Surrogate-model predictions

crystal & method & work of separation (WoS) [J/m^2] \\
\hline
cubic NiAl(110)/cubic CoGa(110) interface & surrogate r2SCAN+rVV10 & 3.86 \\
hexagonal AgCoO$_2$(0001)/monoclinic Nb$_2$O$_5$(100) interface & surrogate r2SCAN+rVV10 & 1.26 \\